Nb$_{5}$NiSnTa (Pmm2) was studied in ML-r²SCAN, where its formation energy equals -0.12 eV per atom.
Within ML-r2SCAN+rVV10, BiSb3Te6 (P21/m) is found to have a formation energy of -0.13 eV per atom.
Within ML-r2SCAN+rVV10, B$_{2}$HfO$_{6}$Tl$_{2}$ (R$\bar{3}$m) is found to have a formation energy of -2.49 eV per atom.
Cs$_{12}$La$_{3}$LiO$_{21}$Ti$_{5}$ (P$\bar{1}$) was studied in ML-r2SCANh, where its formation energy equals -2.69 eV per atom.
Within ML-BEEF-vdW, In$_{3}$Pt$_{12}$Sb (P$\bar{3}$1m) is found to have a formation energy of -0.33 eV per atom.
Within ML-r²SCAN, AgPd$_{3}$Sc$_{4}$Y$_{2}$ (P$\bar{4}$m2) is found to have a formation energy of -0.59 eV per atom.
Hg$_{2}$Ir$_{2}$S$_{5}$ (Pbcn) was studied in ML-r2SCAN+rVV10, where its formation energy equals -0.36 eV per atom.
Al$_{4}$Pd$_{2}$Pt$_{5}$Ti$_{4}$ (I4/mmm) was studied in ML-r²SCAN, where its formation energy equals -0.96 eV per atom.
Tb3Pr3Mn2Ge14Rh2 (P1) was studied in ML-r²SCAN, where its formation energy equals -0.65 eV per atom.
Br$_{6}$Ga$_{2}$Ge (R3) was studied in ML-r2SCAN+rVV10, where its formation energy equals -0.77 eV per atom.
Within ML-r²SCAN, Fr$_{2}$H$_{10}$Mg$_{3}$Na$_{2}$Ni (P$\bar{1}$) is found to have a formation energy of -0.26 eV per atom.
Within ML-r²SCAN, Ag$_{2}$Au$_{2}$Cu$_{3}$ (C2/m) is found to have a formation energy of 0.00 eV per atom.